A fitted model's guesses for materials that may not exist:

CrMnRu₂ (Amm2, orthorhombic) was studied in ML-r2SCAN, where its plasma energy equals 3.45 eV.

Within ML-r2SCAN+rVV10 with HSE06 band edges, P63/mmc Cr2AlC(0001) on Fm-3m K2SnCl6(111) (remark: this method failed a lab check) is found to have an n-type SBH of -0.06 eV.

BaSnO3/BaSn0.5Ge0.5O3 on LaInO3(001) was studied in an ML model of a dielectric-dependent hybrid+SOC (remark: this method failed a lab check), where its valence-band offset (BaSnO₃ minus BaSn₀.₅Ge₀.₅O₃) equals -0.46 eV.

Within ML-r2SCAN, melt-quenched amorphous Mo₀.₈₁Cu₀.₁₉ (remark: a learned potential made the glass) is found to have a material density of 9.78 g/cm³.

Within ML-r2SCAN+rVV10 with HSE06 band edges, Pm-3m TbMg(100) on P-1 CaGe2O5(100) (remark: this method failed a lab check; 4f levels left out) is found to have an n-type SBH of 0.48 eV.

The (10-12) surface plane of Ti₃N₂Sn (P6₃/mmc, hexagonal) was studied in ML-r2SCAN, where its surface energy γ equals 1.43 J m⁻².

Within ML-r2SCAN, Hf₂MoPd (P4/mmm, tetragonal) is found to have a plasma energy of 4.79 eV.

O28H26N4S4 (Pm) was studied in ML-r2SCAN+rVV10, where its effective mass of holes equals 26.2 mₑ.

an Y(0001)/YAlO₃(100) (orthorhombic perovskite type) stack was studied in ML-r2SCAN+rVV10 with HSE06 band edges, where its n-type SBH equals 2.31 eV.

Within ML-r2SCAN+rVV10 with HSE06 band edges, N substituting for Se in CsCu₂Sc₃Se₆ (C2/m, monoclinic) (at the allowed chemical potentials that minimize its formation energy) (remark: further charges may be stable) is found to have a formation energy with the Fermi level at midgap of 1.53 eV.

Within ML-r2SCAN+rVV10 with HSE06 band edges, an orthorhombic YGe(001) contact on monoclinic AlWO₄(20-1) (remark: this method failed a lab check) is found to have an n-type SBH of 0.28 eV.

Within ML-r2SCAN+rVV10, bilayer PdAsSe (remark: this method failed a lab check) is found to have a separation energy per unit area of 0.461 J m⁻².

C2/m NiPS3(001) on Cmc21 BaZnF4(010) was studied in ML-r2SCAN+rVV10 (remark: this method failed a lab check), where its work of separation per unit area equals 0.27 J m⁻².

Within ML-r2SCAN, the (100) surface of Sc8Mn5B4Pt2C7 (Cm) is found to have a surface energy γ of 1.97 J m⁻².

a cubic Nb(100) contact on hexagonal CdS(11-20) was studied in ML-r2SCAN+rVV10 with HSE06 band edges (remark: this method failed a lab check), where its n-type SBH equals 0.06 eV.

Ca₂GaSbS₅ (Pnma, orthorhombic) was studied in ML-r2SCAN+rVV10 (remark: without LO-TO splitting), where its highest Γ-point phonon frequency equals 398 cm-1.